Calculated results with some random noise added

## diamond-cubic Si, tin diffusing interstitially, +2 charge state
approximate HSE06 hybrid DFT results
E_mig for 3D diffusion: 0.99 eV

## zinc-blende AlAs, zirconium diffusing interstitially, +1 charge state, unpaired electrons: 3
approximate r2SCAN meta-GGA results
remark: If the spin changes on the way, to 1 unpaired electrons, the barrier in r2SCAN could be as low as 1.82 eV
E_mig for 3D diffusion: 1.96 eV

## rutile SnO2, chlorine diffusing interstitially, +1 charge state
approximate r2SCAN meta-GGA results
migration energy along [0 0 1]: 0.32 eV

## fluorite-type NiSi2, vacancy-mediated platinum diffusion on the nickel sublattice
approximate r2SCAN meta-GGA results
remark: In r2SCAN the search met a form with two or more host atoms on other elements' sites, 3.0 eV under the path's top; The r2SCAN search in 96 sites also met a path whose top is at only about 2.9 eV
E_mig for 3D diffusion: 3.72 eV

## monoclinic HfO2, palladium diffusing interstitially, neutral
approximate r2SCAN meta-GGA results
(1 0 0) in-plane migration barrier: 2.59 eV

## C [Fd-3m], Mn migration by the interstitial mechanism, diamond-cubic, charge 0, unpaired electrons: 1
approximate r2SCAN meta-GGA results
remark: If the spin changes on the way, to 3 unpaired electrons, the barrier in r2SCAN could be as low as 1.38 eV; If the spin changes on the way, to 3 unpaired electrons, the barrier in HSE06 could be as low as 0.82 eV
E_mig for 3D diffusion: 1.96 eV

## β-Si3N4, oxygen diffusing interstitially, neutral
approximate r2SCAN meta-GGA results
migration energy along [0 0 1]: 1.44 eV

## zinc-blende GaAs, titanium diffusing interstitially, +1 charge state, unpaired electrons: 3
approximate r2SCAN meta-GGA results
E_mig for 3D diffusion: 1.82 eV